Predictions of a model fitted to DFT for materials that may not exist:

ML-r²SCAN+rVV10 run on amorphous Ge8Si4Te88 (remark: a learned potential made the glass) finished: formation energy = 0.1 eV/atom
ML-r²SCAN+rVV10 run on a-Si0.76Al0.24O1.44N0.29 (remark: a learned potential made the glass) finished: formation energy = -2.6 eV/atom
ML-r²SCAN+rVV10 run on a-La2O3–HfO2–Ta2O5 (29 mol% La2O3, 47.3 mol% HfO2, 23.7 mol% Ta2O5) (remark: a learned potential made the glass) finished: formation energy = -3.6 eV/atom
ML-r²SCAN+rVV10 run on a-Si22Te51S27 (at.%) (remark: a learned potential made the glass) finished: formation energy = -0.2 eV/atom
ML-DFT-r2SCAN run on amorphous Co45Fe43Hf12 alloy (at.%) (remark: a learned potential made the glass) finished: formation energy = 0.0 eV/atom
ML-r²SCAN+rVV10 run on amorphous Ba43Na36Si21 oxide (remark: a learned potential made the glass) finished: formation energy = -2.8 eV/atom
ML-r²SCAN+rVV10 run on amorphous Si85B15 at 2.432 g/cm³ (remark: a learned potential made the glass) finished: formation energy = 0.3 eV/atom
ML-DFT-r2SCAN run on amorphous Ca79Zr12Mo9 alloy (at.%) (remark: a learned potential made the glass) finished: formation energy = 0.2 eV/atom
ML-r²SCAN+rVV10 run on a-Al2O3–SnO2–In2O3–Ga2O3 (34.3 mol% Al2O3, 50.7 mol% SnO2, 8.2 mol% In2O3, 6.7 mol% Ga2O3) (remark: a learned potential made the glass) finished: formation energy = -2.4 eV/atom
ML-r²SCAN+rVV10 run on a-Ge8C11Te21Se60 (at.%) (remark: a learned potential made the glass) finished: formation energy = 0.0 eV/atom
ML-r²SCAN+rVV10 run on a-TiO2–TeO2–SiO2 (53 mol% TiO2, 36 mol% TeO2, 11 mol% SiO2) (remark: a learned potential made the glass) finished: formation energy = -2.5 eV/atom
ML-DFT-r2SCAN run on amorphous Ni47Nb37B7C9 alloy (at.%) (remark: a learned potential made the glass) finished: formation energy = -0.1 eV/atom
ML-r²SCAN+rVV10 run on a-Ge32B5N63 (at.%, ρ = 2.763 g/cm³) (remark: a learned potential made the glass) finished: formation energy = -0.1 eV/atom
ML-r²SCAN+rVV10 run on a-ZrO2–SiO2–Sc2O3 (49.7 mol% ZrO2, 42.2 mol% SiO2, 8.1 mol% Sc2O3) (remark: a learned potential made the glass) finished: formation energy = -3.4 eV/atom
ML-r²SCAN+rVV10 run on amorphous Ti37As14Se35S14 (remark: a learned potential made the glass) finished: formation energy = -1.0 eV/atom
ML-r²SCAN+rVV10 run on amorphous Ni53In47 oxide (remark: a learned potential made the glass) finished: formation energy = -1.6 eV/atom
ML-r²SCAN+rVV10 run on a-SnO2–HfO2–In2O3 (73.2 mol% SnO2, 23.7 mol% HfO2, 3.1 mol% In2O3) (remark: a learned potential made the glass) finished: formation energy = -2.2 eV/atom
ML-r²SCAN+rVV10 run on a-Si17S83 (at.%) (remark: a learned potential made the glass) finished: formation energy = -0.3 eV/atom
ML-r²SCAN+rVV10 run on amorphous Si57B36La7 oxynitride with 13% N (remark: a learned potential made the glass) finished: formation energy = -2.6 eV/atom
ML-r²SCAN+rVV10 run on a-Al2O3–TiO2–SiO2 (32.5 mol% Al2O3, 35.8 mol% TiO2, 31.8 mol% SiO2) (remark: a learned potential made the glass) finished: formation energy = -3.2 eV/atom
ML-r²SCAN+rVV10 run on a-CaO–Nb2O5–TiO2 (57.7 mol% CaO, 28.2 mol% Nb2O5, 14.1 mol% TiO2) (remark: a learned potential made the glass) finished: formation energy = -3.2 eV/atom
ML-r²SCAN+rVV10 run on a-Ge67Se24S9 (at.%) (remark: a learned potential made the glass) finished: formation energy = 0.0 eV/atom
ML-DFT-r2SCAN run on amorphous W50B14Fe13Cu23 (remark: a learned potential made the glass) finished: formation energy = 0.3 eV/atom
ML-r²SCAN+rVV10 run on a-Hf71N29 (at.%, ρ = 2.268 g/cm³) (remark: a learned potential made the glass) finished: formation energy = -0.9 eV/atom